Formula; Space group; Method; Formation energy per atom [eV per atom]
triclinic ScBi17TeSe4; No. 2; ML-r2SCAN+rVV10; -0.22
tetragonal BaSc7Ga8Co3; No. 123; ML-r2SCAN; -0.54
tetragonal CoRh2Al3; No. 123; ML-r2SCAN; -0.94
Y7Ga16Sb; P6/mmm; ML-r2SCAN; -0.65